Estimates, from a fitted model

Table. ML-estimated electron affinity EA [eV].
Ba6Ga2Cu2GeSe12: 2.8
ZrH5CCl3Ir2: 3.9
Mg3TeSe2: 3.1
I0.15F0.85 (P63/mmc): 4.8
Sr1.72Sn0.28N2: 1.5
Rb2Ba4Hf3GeS13: 2.4